Compound & Functional & Remark & Result \\
\hline
Al0.4375Ga0.5625As/Si0.28125Ge0.59375Sn0.125 on Si0.25Ge0.75(001) & ML-HSE06+SOC & this method failed a lab check & valence band lineup (Al0.4375Ga0.5625As measured from Si0.28125Ge0.59375Sn0.125) -0.85 eV \\
SiGe (78.125% Ge)/GeSn (9.375% Sn) heterostructure, pseudomorphic on Si0.5Ge0.5(001) & ML-HSE06+SOC & this method failed a lab check & valence band lineup (Si0.21875Ge0.78125 measured from Ge0.90625Sn0.09375) -0.44 eV \\
In0.125Ga0.875As0.625Sb0.375/ZnTe on InAs(110) & ML-HSE06+SOC & this method failed a lab check & valence band lineup (In0.125Ga0.875As0.625Sb0.375 measured from ZnTe) 0.56 eV \\
Hg0.375Cd0.4375Mg0.1875S0.5625Se0.25Te0.1875/Hg0.1875Zn0.8125Se0.0625Te0.9375 heterostructure, pseudomorphic on InAs(001) & ML-HSE06+SOC & this method failed a lab check & valence band lineup (Hg0.375Cd0.4375Mg0.1875S0.5625Se0.25Te0.1875 measured from Hg0.1875Zn0.8125Se0.0625Te0.9375) -0.67 eV \\
In0.3125Al0.6875N/Al0.0625Ga0.9375N on In0.125Ga0.875N(0001) & ML-HSE06+SOC & this method failed a lab check & valence band lineup (In0.3125Al0.6875N measured from Al0.0625Ga0.9375N) -0.06 eV \\
Zn0.75Mg0.25S0.4375Te0.5625/In0.8125Al0.1875As0.75P0.25 heterostructure, pseudomorphic on InP(001) & ML-HSE06+SOC & this method failed a lab check & valence band lineup (Zn0.75Mg0.25S0.4375Te0.5625 measured from In0.8125Al0.1875As0.75P0.25) -0.37 eV \\
Ge/In0.6875Al0.125Ga0.1875As heterostructure, pseudomorphic on GaAs(001) & ML-HSE06+SOC & this method failed a lab check & valence band lineup (Ge measured from In0.6875Al0.125Ga0.1875As) 0.38 eV \\
GaAsP (75% P)/In0.3125Al0.5Ga0.1875As0.25P0.75 heterostructure, pseudomorphic on In0.4375Ga0.5625P(001) & ML-HSE06+SOC & this method failed a lab check & valence band lineup (GaAs0.25P0.75 measured from In0.3125Al0.5Ga0.1875As0.25P0.75) 0.37 eV \\
In0.125Al0.125Ga0.75P/AlP heterostructure, pseudomorphic on GaP(001) & ML-HSE06+SOC & this method failed a lab check & valence band lineup (In0.125Al0.125Ga0.75P measured from AlP) 0.59 eV \\
In0.0625Al0.125Ga0.8125N/AlGaN (18.75% Al) heterostructure, pseudomorphic on AlN(0001) & ML-HSE06+SOC & this method failed a lab check & valence band lineup (In0.0625Al0.125Ga0.8125N measured from Al0.1875Ga0.8125N) 0.18 eV \\
InAlAs (25% In)/AlGaAs (87.5% Al) heterostructure, pseudomorphic on AlAs0.875Sb0.125(110) & ML-HSE06+SOC & this method failed a lab check & valence band lineup (In0.25Al0.75As measured from Al0.875Ga0.125As) 0.09 eV \\
In0.4375Al0.5625As0.6875Sb0.3125/GaSb heterostructure, pseudomorphic on InAs(001) & ML-HSE06+SOC & this method failed a lab check & valence band lineup (In0.4375Al0.5625As0.6875Sb0.3125 measured from GaSb) -0.56 eV \\
InGaAs (87.5% In)/In0.3125Al0.375Ga0.3125As0.5Sb0.5 heterostructure, pseudomorphic on InP(001) & ML-HSE06+SOC & this method failed a lab check & valence band lineup (In0.875Ga0.125As measured from In0.3125Al0.375Ga0.3125As0.5Sb0.5) -0.24 eV \\
GaP/InAlP (6.25% In) heterostructure, pseudomorphic on Al0.625Ga0.375P(001) & ML-HSE06+SOC & this method failed a lab check & valence band lineup (GaP measured from In0.0625Al0.9375P) 0.53 eV \\
InP/Al0.125Ga0.875As0.875Sb0.125 heterostructure, pseudomorphic on GaSb(110) & ML-HSE06+SOC & this method failed a lab check & valence band lineup (InP measured from Al0.125Ga0.875As0.875Sb0.125) -0.57 eV \\
InGaAs (81.25% In)/AlP heterostructure, pseudomorphic on GaAs(001) & ML-HSE06+SOC & this method failed a lab check & valence band lineup (In0.8125Ga0.1875As measured from AlP) 1.16 eV \\